{"formula": "crystalline RuTa on top of amorphous ZrO2", "xc": "ML-r2SCAN meta-GGA", "remark": "a learned potential made the glass; this method failed a lab check", "effective work function [eV]": 3.90}
{"formula": "YVCo4", "sg": "P6/mmm", "case": "(11-22) surface", "xc": "ML-r2SCAN meta-GGA", "work function [eV]": 3.86}
{"formula": "1L-ZrSe2/Ag (110) interface", "xc": "ML-r²SCAN+rVV10", "unrelaxed work of separation [J/m²]": 0.89}
{"formula": "LaY2Mg3Ir3", "sg": "Amm2", "xc": "ML-r2SCAN meta-GGA", "shear modulus [GPa]": 36.6}
{"formula": "Ca2InPt2(100) surface", "sg": "#15", "xc": "ML-r2SCAN meta-GGA", "work function [eV]": 3.21}
{"formula": "Sc18GeS28", "sg": "R3", "xc": "ML-r²SCAN+rVV10", "formation energy [eV/atom]": -2.11}
{"formula": "AgAmBaS3", "sg": "#12", "xc": "ML-r²SCAN+rVV10, from the Fermi surface", "mean plasma frequency [eV]": 0.93}
{"formula": "scandium carbodiimide", "sg": "#167", "case": "hydrogen at an interstitial site (H(i))", "xc": "ML-r²SCAN with HSE06 band edges", "remark": "further charges may be stable", "transition level above valence band (+1/0) [eV]": 3.08}
{"formula": "Al0.75Ga0.25As0.1875Sb0.8125/Al0.9375Ga0.0625Sb heterostructure grown on GaSb(110)", "xc": "ML-HSE06+SOC", "remark": "this method failed a lab check", "electron barrier from the first layer into the second [eV]": 0.03}
{"formula": "rock salt-structured KBr (110) covered by Zn (0001)", "xc": "ML-r²SCAN+rVV10 with HSE06 band edges", "electron barrier [eV]": 2.50}
{"formula": "C18H36Cl4Ge8O6Pt", "sg": "#2", "xc": "ML-r²SCAN+rVV10", "electron effective mass [m_e]": 4.5}
{"formula": "magnesium aluminate", "sg": "#62", "case": "nitrogen-for-oxygen substitution (N(O))", "xc": "ML-r²SCAN with HSE06 band edges", "remark": "further charges may be stable", "transition level above valence band (+1/0) [eV]": 0.91}
{"formula": "In0.3125Ga0.6875P/Al0.375Ga0.625As heterostructure grown on AlAs(001)", "xc": "ML-HSE06+SOC", "remark": "this method failed a lab check", "hole barrier from the first layer into the second [eV]": -0.18}
{"formula": "β-AlGaO3/β-In0.25Ga1.75O3 on β-Al0.5In0.25Ga1.25O3(010)", "xc": "an ML model of a dielectric-dependent hybrid+SOC", "remark": "this method failed a lab check", "electron barrier from the first layer into the second [eV]": -1.28}
{"formula": "CsSm(CO3)2", "sg": "C2/c", "case": "Rh on Sm's site, in the growth that favours it most", "xc": "ML-r²SCAN with HSE06 band edges", "remark": "further charges may be stable", "formation energy with Fermi level in mid gap [eV]": 1.20}
{"formula": "Fm-3m BaO(100) on F-43m InP(110)", "xc": "ML-r²SCAN+rVV10 with HSE06 band edges", "valence offset (film less substrate) [eV]": -1.01}